Surrogate-model predictions

{"formula": "Fd-3m LaRh2 (110) grown on P21/c Ba2TiO4 (10-1)", "xc": "ML-r2SCAN+rVV10", "remark": "this method failed a lab check: work of separation", "work of separation [J/m²]": 1.4}